Output of a DFT surrogate for known or invented materials:

ML-r²SCAN+rVV10 run on Fm-3m TiN(100) on Pmc21 ScAlN2(110) [wurtzite (10-10)] (remark: this method failed a lab check) finished: work of separation per unit area = 1.49 J/m2
ML-r²SCAN+rVV10 run on orthorhombic ScGe(010)/cubic Cu₂O(110) junction (remark: this method failed a lab check) finished: work of separation per unit area = 2.95 J/m2
ML-r²SCAN+rVV10 run on cubic Nb(110)/orthorhombic CaNb₂O₄(100) junction (remark: this method failed a lab check) finished: work of separation per unit area = 1.80 J/m2
ML-r²SCAN+rVV10 run on hexagonal Er(0001)/monoclinic Bi₂Ti₄O₁₁(100) junction (remark: this method failed a lab check) finished: work of separation per unit area = 3.62 J/m2
ML-r²SCAN+rVV10 run on cubic KCl(100)/orthorhombic InPO₄(001) junction (remark: this method failed a lab check) finished: work of separation per unit area = 0.77 J/m2
ML-r²SCAN+rVV10 run on orthorhombic CuSe₂(010)/cubic PdAs₂(110) junction (remark: this method failed a lab check) finished: work of separation per unit area = 1.01 J/m2
ML-r²SCAN+rVV10 run on tetragonal YPO₄(100)/trigonal SrMg₂As₂(0001) junction (remark: this method failed a lab check) finished: work of separation per unit area = 0.81 J/m2
ML-r²SCAN+rVV10 run on orthorhombic V₃B₄(112)/cubic RuGe(100) junction (remark: this method failed a lab check) finished: work of separation per unit area = 3.70 J/m2
ML-r²SCAN+rVV10 run on tetragonal TeO₂(101)/cubic InP(100) junction (remark: this method failed a lab check) finished: work of separation per unit area = 0.94 J/m2
ML-r²SCAN+rVV10 run on tetragonal Hf₃Si₂(110)/trigonal SiO₂(011̄1) junction (remark: this method failed a lab check) finished: work of separation per unit area = 2.73 J/m2
ML-r²SCAN+rVV10 run on cubic ZnSe(110)/cubic Rb₂PbCl₆(100) junction (remark: this method failed a lab check) finished: work of separation per unit area = 0.21 J/m2
ML-r²SCAN+rVV10 run on orthorhombic Cs₂Se₃(110)/hexagonal PtSb(101̄0) junction (remark: this method failed a lab check) finished: work of separation per unit area = 0.46 J/m2
ML-r²SCAN+rVV10 run on cubic LiF(100)/tetragonal ZrO₂(100) junction (remark: this method failed a lab check) finished: work of separation per unit area = 0.78 J/m2
ML-r²SCAN+rVV10 run on cubic ScPd₃(110)/cubic Si(100) junction (remark: this method failed a lab check) finished: work of separation per unit area = 3.67 J/m2
ML-r²SCAN+rVV10 run on orthorhombic BaPd(010)/rhombohedral P(0001) junction (remark: this method failed a lab check) finished: work of separation per unit area = 0.98 J/m2
ML-r²SCAN+rVV10 run on monoclinic ScTaO₄(110)/orthorhombic Ca₂Si(011) junction (remark: this method failed a lab check) finished: work of separation per unit area = 1.47 J/m2
ML-r²SCAN+rVV10 run on orthorhombic RuGa₂(001)/cubic ThO₂(110) junction (remark: this method failed a lab check) finished: work of separation per unit area = 1.20 J/m2
ML-r²SCAN+rVV10 run on cubic Li(110)/tetragonal RuO₂(110) junction (remark: this method failed a lab check) finished: work of separation per unit area = 3.63 J/m2
ML-r²SCAN+rVV10 run on cubic NbRh₃(111)/orthorhombic YGe₃(001) junction, coincidence cell 3 (remark: this method failed a lab check) finished: work of separation per unit area = 3.62 J/m2
ML-r²SCAN+rVV10 run on tetragonal Pt₂Si(112)/InAlZnO₄(112̄0) (R3m) junction (remark: this method failed a lab check) finished: work of separation per unit area = 1.41 J/m2
ML-r²SCAN+rVV10 run on orthorhombic AlInN₂(110) [wurtzite (10-10)]/orthorhombic AlGaN₂(010) [wurtzite (10-10)] junction (remark: this method failed a lab check) finished: work of separation per unit area = 2.54 J/m2
ML-r²SCAN+rVV10 run on hexagonal Zr₃Al₃C₅(0001)/orthorhombic Cr₃C₂(001) junction, coincidence cell 2 (remark: this method failed a lab check) finished: work of separation per unit area = 3.57 J/m2
ML-r²SCAN+rVV10 run on tetragonal CaHBr(001)/cubic ZnTe(110) junction (remark: this method failed a lab check) finished: work of separation per unit area = 0.17 J/m2
ML-r²SCAN+rVV10 run on trigonal Cs₂PtC₂(101̄0)/cubic CdSe(110) junction, coincidence cell 3 (remark: this method failed a lab check) finished: work of separation per unit area = 0.28 J/m2